Surrogate-model predictions

{"formula": "Al2SiO5 (001)–La (111) interface", "xc": "estimated r2SCAN+rVV10", "remark": "this method failed a lab check: a work of adhesion's change between two substrates", "W_sep [J/m2]": 1.78}
{"formula": "B-ended ScB2 (11−21)–Au (001) interface", "xc": "estimated r2SCAN+rVV10", "remark": "this method has passed no lab check, and failed one on pairs that react", "W_sep [J/m2]": 2.79}
{"formula": "B (10-11)/AlTaO4 (010) interface", "xc": "estimated r2SCAN+rVV10", "W_sep [J/m2]": 2.25}
{"formula": "TiSi2 (010) [Cmcm]/Ir4Si5 (001) interface", "xc": "estimated r2SCAN+rVV10", "W_sep [J/m2]": 3.65}
{"formula": "P63/mmc LiO(0001) on P2/c InNbO4(010)", "xc": "estimated r2SCAN+rVV10", "W_sep [J/m2]": 0.91}
{"formula": "Ti (10-11)/MgB2 (10-11) interface", "xc": "estimated r2SCAN+rVV10", "W_sep [J/m2]": 4.01}
{"formula": "TaS2 (0001)/NiAl (110) interface", "xc": "estimated r2SCAN+rVV10", "W_sep [J/m2]": 1.35}
{"formula": "Ti2InN (0001)/PdCu3 (100) interface", "xc": "estimated r2SCAN+rVV10", "W_sep [J/m2]": 4.76}
{"formula": "TiRe (100)/Ta (100) interface", "xc": "estimated r2SCAN+rVV10", "W_sep [J/m2]": 5.44}
{"formula": "HoTe (100)/Sr3P4 (010) interface", "xc": "estimated r2SCAN+rVV10", "remark": "this method failed a lab check: work of separation", "W_sep [J/m2]": 0.8}
{"formula": "Pm-3m LiTl(100) on P42/nmc HfO2(100)", "xc": "estimated r2SCAN+rVV10", "remark": "this method failed a lab check: work of separation", "W_sep [J/m2]": 1.77}
{"formula": "YH2 (110)/TiC (100) interface", "xc": "estimated r2SCAN+rVV10", "W_sep [J/m2]": 1.83}
{"formula": "CoSn2 (110)/Zn (0001) interface", "xc": "estimated r2SCAN+rVV10", "W_sep [J/m2]": 1.62}
{"formula": "Zr5Ge3 (10-10)/Sc5Ge3 (10-10) interface", "xc": "estimated r2SCAN+rVV10", "W_sep [J/m2]": 3.17}
{"formula": "LaScO3 (100)/YPtSb (110) interface", "xc": "estimated r2SCAN+rVV10", "W_sep [J/m2]": 1.12}
{"formula": "CdTe (111)B/K2S (111) interface", "xc": "estimated r2SCAN+rVV10", "W_sep [J/m2]": 0.67}
{"formula": "C2/c Cu6Sn5(100) on P63/mmc K3Sb(10-11)", "xc": "estimated r2SCAN+rVV10", "remark": "this method failed a lab check: work of separation", "W_sep [J/m2]": 0.91}
{"formula": "ScNi2 (100)/LaSb (100) interface", "xc": "estimated r2SCAN+rVV10", "W_sep [J/m2]": 2.33}
{"formula": "Cmce Bi2TeO6(010) on R-3m CdCN2(01-12)", "xc": "estimated r2SCAN+rVV10", "W_sep [J/m2]": 0.72}
{"formula": "Fm-3m HfN(100) on Immm LiC(101)", "xc": "estimated r2SCAN+rVV10", "remark": "this method failed a lab check: work of separation", "W_sep [J/m2]": 1.38}
{"formula": "MgPd (100)/CdTe (100) interface", "xc": "estimated r2SCAN+rVV10", "remark": "this method failed a lab check: work of separation", "W_sep [J/m2]": 1.65}
{"formula": "Nb2AlC (10-10)/ZrSiO4 (110) interface", "xc": "estimated r2SCAN+rVV10", "remark": "this method failed a lab check: work of separation", "W_sep [J/m2]": 1.11}
{"formula": "CaO (100)/ScAlO3 (100) interface", "xc": "estimated r2SCAN+rVV10", "W_sep [J/m2]": 0.95}
{"formula": "MgPd (111)/SnS (100) interface", "xc": "estimated r2SCAN+rVV10", "remark": "this method failed a lab check: work of separation", "W_sep [J/m2]": 1.42}
{"formula": "PrCd (110)/TmTl (110) interface", "xc": "estimated r2SCAN+rVV10", "W_sep [J/m2]": 2.05}
{"formula": "cubic SrZrO3 (100)/MnO2 (100) interface", "xc": "estimated r2SCAN+rVV10", "W_sep [J/m2]": 1.39}
{"formula": "HoS (100)/Ti2GaN (0001) interface", "xc": "estimated r2SCAN+rVV10", "W_sep [J/m2]": 2.35}
{"formula": "tetragonal MoO2 (100)/LaRh2 (110) interface", "xc": "estimated r2SCAN+rVV10", "W_sep [J/m2]": 2.29}
{"formula": "ZrSi2 (001)–Sr (111) interface", "xc": "estimated r2SCAN+rVV10", "remark": "this method has passed no lab check, and failed one on pairs that react", "W_sep [J/m2]": 1.55}
{"formula": "Bi (0001)/V2C (010) interface", "xc": "estimated r2SCAN+rVV10", "W_sep [J/m2]": 1.9}
{"formula": "Sb2O3 (100)–Pb (001) interface", "xc": "estimated r2SCAN+rVV10", "remark": "this method failed a lab check: a work of adhesion's change between two substrates", "W_sep [J/m2]": 0.22}
{"formula": "P4/mmm TiAl(001) on P6/mmm TaB2(10-12)", "xc": "estimated r2SCAN+rVV10", "W_sep [J/m2]": 5.55}